Estimated by a model fitted to DFT

When Cr(110) on B-ended AlB2(0001) (aluminium diboride structure) is calculated with ML-predicted r²SCAN+rVV10 (remark: this method has passed no lab check, and failed one on pairs that react), the work of separation W_sep is 4.8 J m-2.

When SrPd5 (0001) on ZrSe3 (001) is calculated with ML-predicted r²SCAN+rVV10 (remark: this method failed a lab check: work of separation), the work of separation W_sep is 1.6 J m-2.

When Na (111) on AlAs (110) is calculated with ML-predicted r²SCAN+rVV10 (remark: this method failed a lab check: work of separation), the work of separation W_sep is 0.9 J m-2.

We ran ML-predicted r²SCAN+rVV10 on Fe2B (001) on HfSi (210) and found that its work of separation W_sep is 4.1 J m-2.

We ran ML-predicted r²SCAN+rVV10 on VH2 (111) on Ac (110) and found that its work of separation W_sep is 1.5 J m-2.

We ran ML-predicted r²SCAN+rVV10 on Ba2ZrO4 (001) on YPtSb (100) and found that its work of separation W_sep is 0.8 J m-2.

When LuRh2 (111) on RuP2 (010) is calculated with ML-predicted r²SCAN+rVV10 (remark: this method failed a lab check: work of separation), the work of separation W_sep is 3.4 J m-2.

We ran ML-predicted r²SCAN+rVV10 on FeF2 (001) on CaTe (100) and found that its work of separation W_sep is 1.4 J m-2.

When Mg (10-11) on HfIr3 (100) is calculated with ML-predicted r²SCAN+rVV10, the work of separation W_sep is 3.9 J m-2.

When LuMg (111) on TiW (111) [bcc (111)] is calculated with ML-predicted r²SCAN+rVV10, the work of separation W_sep is 3.5 J m-2.

When CuAl (11-2) on MoGe2 (001) is calculated with ML-predicted r²SCAN+rVV10, the work of separation W_sep is 3.3 J m-2.

When Ir4Si5 (001) on Rb2PtCl6 (111) is calculated with ML-predicted r²SCAN+rVV10 (remark: this method failed a lab check: work of separation), the work of separation W_sep is 1.2 J m-2.

When V3Sb (100) on cubic PbTiO3 (100) is calculated with ML-predicted r²SCAN+rVV10 (remark: this method failed a lab check: work of separation), the work of separation W_sep is 2.5 J m-2.

When Pd2B (101) on tetragonal YSi2 (101) is calculated with ML-predicted r²SCAN+rVV10, the work of separation W_sep is 2.7 J m-2.

When Pbam PbZrO3(001) on P4/nmm NdOBr(001) is calculated with ML-predicted r²SCAN+rVV10, the work of separation W_sep is 0.5 J m-2.

When ZrSi2 (001) on Ba3SnO (110) is calculated with ML-predicted r²SCAN+rVV10, the work of separation W_sep is 1.2 J m-2.